The following values are all machine-learning estimates of the named functional's results, rather than calculations or measurements. Some random noise has been added.

For the segregation energy (dopant energy at the best interface site minus that inside the semiconductor) of the Hf interstitial at the boundary between Si(110) and a film of LaIr$_{2}$ (remark: an idealized interface), ML-predicted r²SCAN yields about -2.5 eV.
For reference, the ML-predicted HSE binding energy Eb (isolated defects minus complex) for neutral pair from neutral constituents for the tungsten–gold complex (W_{Si}–Auᵢ) in silicon is 3.1 eV.
When the (F_i–Na_Si) defect complex in 3C-carborundum is treated with ML-predicted HSE, the complex binding energy for neutral defects (positive if bound) is about 2.3 eV.
Within ML-predicted r²SCAN, the interfacial work of separation (both surfaces relaxed, impurity retained by the one that binds it more strongly) for the Sn(100)-on-Ti-terminated Ti$_{5}$Si$_{3}$(0001) interface carrying 1.3e15 atoms/cm² of F (remark: not checked against measurements) comes to 0.04 J/m².
For Cr(110)/Y$_{2}$O$_{3}$(110) with a sheet density of 3.8e14 C atoms per cm² between film and substrate (remark: not checked against measurements), the ML-predicted r²SCAN relaxed work of separation is 1.0 J/m².
Entry for the Ni–Si complex (Ni_i–Si_O) in monoclinic gallia: ML-predicted HSE binding energy (positive means attraction) for neutral defects = 3.7 eV.
Here the binding energy (positive if they attract) (between neutral defects) for an O-for-S substitution paired with interstitial Au in 2H-MoS₂ is given by ML-predicted HSE as about 0.83 eV.
If ML-predicted HSE is used for a B–S defect pair (B$_\text{i}$–S$_\text{N}$) in h-BN (P6$_3$/mmc), the resulting association energy (neutral defects, positive means attraction) is 2.50 eV.
System: interstitial Ti at the plane of contact between ZrC and Si(110) (remark: an idealized interface); functional: ML-predicted r²SCAN; interfacial segregation energy: about -1.9 eV.
ML-predicted HSE | a nearest-neighbor O(C)–Ta(Si) pair in zinc-blende SiC | E_bind for neutral defects (isolated defects minus complex) | about 1.2 eV
At the ML-predicted HSE level, the association energy for neutral pair from neutral constituents (isolated defects minus complex) for a defect pair of sulfur at the selenium position and an oxygen interstitial in 2H-WSe2 (#194) is 0.2 eV.
ML-predicted HSE binding energy (positive if they attract) (between neutral defects) for the Al$_\text{i}$-Nb$_\text{i}$ associate in disilicon dinitride oxide (Cmc2$_1$): 1.94 eV.
Entry for the complex formed by bismuth on a lattice site and a niobium interstitial defect in elemental silicon: ML-predicted HSE pairing energy (positive = bound) for neutral pair from neutral constituents = 0.3 eV.
Entry for the BaGe$_{6}$/Si(110) interface with the Ag_i defect (remark: an idealized interface): ML-predicted r²SCAN bulk-to-interface transfer energy (dopant energy at the best interface site minus that in the semiconductor) = -2.8 eV.
We report the ML-predicted HSE binding energy E_b (> 0 is attractive) for neutral defects for the Al_Sn–Au_Sn complex in cassiterite (SnO2) as about 0.7 eV.
Question: For Be(0001) in contact with MgF$_{2}$(101) across an interface containing 4.9 atoms of H per square nanometre (remark: this method failed a lab check: a work of adhesion's change between two substrates), what is the relaxed work of separation (impurity left on the energetically preferred surface) in ML-predicted r²SCAN+rVV10? Answer: 0.3 J/m².
Based on ML-predicted HSE, the pairing energy for neutral pair from neutral constituents (energy released on pairing) for the F-P pair (F<sub>i</sub>–P<sub>Be</sub>) in bromellite (BeO) is estimated at 8.3 eV.
